Approximate values from a learned model for real and hypothetical materials (not calculations).

1. In in Ni at 750 K: ML-r2SCAN grain boundary segregation free energy -0.73 eV